Crystal, Symmetry, Case, Theory, Remark, "Defect formation energy E_f (E_F at midgap, most favorable chemical potentials) [eV]"
Hg2ScO2N, Cmc21, Al on Sc's site, "an ML model of the study of a defect (r²SCAN, against HSE06's band edges)", further charges may be stable, 0.36